Predictions of a model fitted to DFT for possibly hypothetical materials (not first-principles results)

ML-BEEF-vdW, on RPBE's structures run on (11-20) AgBaZn2 surface (R-3m) finished: adsorption energy of S by BEEF-vdW = -2.24 eV